Surrogate-model predictions

- V3S(101)/Mo5Ge3(100): surrogate r2SCAN+rVV10 work of separation 3.19 J m⁻²